Properties predicted by machine learning for possibly hypothetical materials.

compound & space group & system & theory & remark & result \\
\hline
Sn3Ge9Te16 & Cm & - & ML-r2SCAN & - & plasma frequency 1.89 eV \\
crystalline PtN in contact with a-HfO$_{2}$ & - & - & ML-r2SCAN & a learned potential made the glass; this method failed a lab check & effective work function 4.78 eV \\
NaY(CO3)F2 & Pnma & - & ML-r2SCAN & without LO-TO splitting & top optical phonon 1586 cm⁻¹ \\
GeSb$_{2}$Te$_{4}$(0001) (R$\bar{3}$m)/RbHoSe$_{2}$(0001) (R$\bar{3}$m) heterointerface & - & - & ML-r2SCAN+rVV10 with HSE06 band edges & 4f levels left out & valence offset (film less substrate) -0.35 eV \\
Ni(111) on WO3(−101) (monoclinic tungsten trioxide structure) & - & - & ML-r2SCAN+rVV10 with HSE06 band edges & - & electron barrier 0.00 eV \\
Be2 Ca1 Hg2 Se7 & C2/m & - & ML-r2SCAN+rVV10 & - & shear modulus 15.9 GPa \\
amorphous Hf66Ta20Ge14 oxide & - & - & ML-r2SCAN+rVV10 & a learned potential made the glass & Young's modulus 125 GPa \\
In$_{0.8}$P$_{0.2}$O$_{1.7}$ glass & - & - & ML-r2SCAN & a learned potential made the glass & static dielectric constant 13.8 \\
Er9Ti6Al9Ni4Ge8 & P42/nnm & (112) surface & ML-PBEsol & - & surface energy 1.71 J/m² \\
β-Al$_{0.75}$Ga$_{1.25}$O$_{3}$/β-Al$_{1.25}$In$_{0.5}$Ga$_{0.25}$O$_{3}$ on β-Al$_{0.5}$Ga$_{1.5}$O$_{3}$(001) & - & - & an ML model of a dielectric-dependent hybrid with spin–orbit coupling & this method failed a lab check & hole barrier from the first layer into the second -0.04 eV \\
Al$_{0.8125}$Ga$_{0.1875}$P/In$_{0.5}$Al$_{0.5}$As$_{0.1875}$P$_{0.8125}$ on AlP(001) & - & - & ML-HSE06 with spin–orbit coupling & this method failed a lab check & electron barrier from the first layer into the second 0.05 eV \\
ZnBi2O4 & Fd-3m & at 300 K & ML-r2SCAN & - & isotopically pure lattice thermal conductivity 2.94 W/(m K) \\
As1 Bi1 Se3(1 0 $\bar{3}$) surface & P2$_{1}$/c & - & ML-r2SCAN & - & ionization potential 5.44 eV \\
PtSeI & Pmmn & - & ML-r2SCAN+rVV10 & - & bulk modulus 35.7 GPa \\
Ge4 Ni6 Sc1 & R$\bar{3}$m & - & ML-r2SCAN, quasi-harmonic to first order & - & mean linear thermal expansion at 300 K by r2SCAN 16.7 10⁻⁶/K \\
Co2 O5 Sr1 Y1 & P4/nmm & (Co_Y + Y_Co) defect complex, charge: 0 & ML-r2SCAN+U & - & energy to exchange two nearby atoms 2.28 eV \\